monoclinic Ba4La3Cu35Ag5 (space group C2/m, No. 12) was studied in ML-DFT (r2SCAN), where its interband ε2 at 3 eV equals 9.5.